Machine-learning estimates (not calculations)

compound, symmetry, case, theory, result
NiBi2 on Ge(111), -, -, ML-r2SCAN, specific interface energy γ_i 0.3 J/m2
TiMnBa₂O₆, C2/c, T = 300 K, ML-r²SCAN+U, k_L (no isotope scattering) 6 W/mK
Zn₅Co₆Ti (111), Cmmm, -, ML-r2SCAN, specific surface energy 2.0 J/m2
YCeO₂Te, I4mm, -, ML-r2SCAN, formation energy per atom -3.2 eV/atom